Estimated by a model fitted to DFT

[estimated r2SCAN+rVV10] cubic Cu₃Au (100) on cubic MgAg (100): work of separation = 2.47 J/m²
[estimated r2SCAN+rVV10] orthorhombic SiB₃ (100) on cubic HfPdSn (100): work of separation = 3.28 J/m²
[estimated r2SCAN+rVV10] Pa-3 PdSb2(111) on Fd-3m LaNi2(111): work of separation = 2.68 J/m²
[estimated r2SCAN+rVV10] hexagonal YCu₅ (101̄0) on cubic NiAl (110): work of separation = 2.84 J/m²